Machine-learning estimates, not calculations

Task: estimate the surrogate r2SCAN+rVV10 result for the Nb5Te4 (100) (I4/m)/MoGe2 (101) (Pnma) interface.
Answer: work of separation W_sep 0.9 J/m²

Task: estimate the surrogate r2SCAN+rVV10 result for the UO3 (110) (Pm-3m)/Tl2PtCl6 (110) (Fm-3m) interface.
Answer: work of separation W_sep 0.3 J/m²

Q: What does surrogate r2SCAN+rVV10 give for the Pt3Si (110) (C2/m)/CaMg2Sb2 (0001) (P-3m1) interface (remark: this method failed a lab check: work of separation)?
A: The work of separation W_sep is 1.8 J/m².

Task: estimate the surrogate r2SCAN+rVV10 result for the BeO (10-10) (P6_3mc)/TlBiTe2 (01-12) (R-3m) interface.
Answer: work of separation W_sep 0.5 J/m²

Q: What does surrogate r2SCAN+rVV10 give for Pm-3n Nb3Pt(110) on Fd-3m C(111) (remark: this method failed a lab check: work of separation)?
A: The work of separation W_sep is 6 J/m².

Q: What does surrogate r2SCAN+rVV10 give for the ThS2 (001) (Pnma)/SnSe (100) (Pnma) interface?
A: The work of separation W_sep is 0.5 J/m².

Task: estimate the surrogate r2SCAN+rVV10 result for Pd (001) on Re-ended rhenium diboride-structured ReB2 (0001) (remark: this method has passed no lab check, and failed one on pairs that react).
Answer: work of separation W_sep 4.6 J/m²

Q: What does surrogate r2SCAN+rVV10 give for the Mg (0001) (P6_3/mmc)/SrAg5 (0001) (P6/mmm) interface?
A: The work of separation W_sep is 1.7 J/m².